# Estimates from a network trained on simulations

formula; symmetry; method; zero point energy [meV/atom]
Sc7Zn3AgPd2; Immm; ML-r2SCAN meta-GGA; 27.2
Sn2PdS3O3; C2; ML-r2SCAN+rVV10; 54.7